compound	symmetry	functional	remark	result
InAs/Zn0.3125Mg0.6875Se0.1875Te0.8125 on InAs(001)	-	ML-HSE06 + SOC	this method failed a lab check	conduction band discontinuity ΔEc (positive if higher in Zn0.3125Mg0.6875Se0.1875Te0.8125) 1.55 eV
Cd3Cu6Si3I8Br4	Pm	ML-r2SCAN+rVV10	-	bulk modulus B0 20.6 GPa